glassy Al22.4Bi8.9Si4.6Zr2.7O61.5 | ML-r²SCAN+rVV10 (remark: a learned potential made the glass) | density (d) 4.87 g cm⁻³
Ti6C2O (C2/m), (001) surface | ML-r²SCAN | workfunction 4.14 eV